| formula | functional | remark | result |
|---|---|---|---|
| glassy Nb8Te43Se49 (at.%) | ML-r²SCAN+rVV10 | a learned potential made the glass | Young's modulus 18.1 GPa |
| Al0.375Ga0.625As0.8125P0.1875/AlxGa1−xAs (x = 0.1875) heterojunction grown on InP(001) | ML-HSE06 + SOC | this method failed a lab check | hole barrier from the first layer into the second -0.13 eV |